Crystal  Symmetry  System  Functional  Remark  Result
Rh2Ga  #62  -  ML-r²SCAN  -  intraband plasma frequency 3.2 eV
platinum containing dissolved calcium at 400 kelvin  -  -  ML-r²SCAN  -  Gibbs energy of GB segregation -0.9 eV
monolayer arsenene on a Bi(0001) electrode  -  -  ML-r2SCAN+rVV10 with HSE06 band edges  this method failed a lab check  electron barrier height 0.5 eV
Cu2Fe3S3(001) surface  #119  -  ML-r²SCAN  -  work function 4.7 eV
a-Ge-B-Si-O (cation ratio Ge:B:Si = 44:41:15)  -  -  ML-r2SCAN with HSE06's shift  a learned potential made the glass; this method failed a lab check  predicted optical band gap Eg from the Tauc plot 5.8 eV
HfNb2Ge  P42/n  (130) surface  ML-r²SCAN  -  work function 3.8 eV
Sn(100) on top of MgB2(10−11)  -  -  ML-r2SCAN+rVV10  this method failed a lab check  interfacial work of separation 1.5 J/m2
palladium (Pd)  #225  dilute Si impurity  ML-r²SCAN  -  solution energy E_sol (elemental solute reference) -1.8 eV
RuIrAs3  #164  -  ML-r²SCAN  -  formation enthalpy -0.2 eV atom⁻¹
Y2RuAgC  P4/mmm  (101) surface  ML-r²SCAN  -  E_surf 1.6 J/m2
Pd2Pt3  #139  -  ML-r²SCAN  -  electron-phonon resistivity at 300 K 10 μΩ·cm
FrLaZnSe3  #63  -  ML-r2SCAN+rVV10  -  compression modulus 25 GPa